monoclinic La₃SbSe₃ (C2/m) by ML-r²SCAN -> electron band mass 0.5 mₑ
In₀.₃₇₅Ga₀.₆₂₅As/InP heterojunction (substrate: InAs(001)) by ML-HSE06+SOC (remark: this method failed a lab check) -> valence band lineup (In₀.₃₇₅Ga₀.₆₂₅As measured from InP) 0.5 eV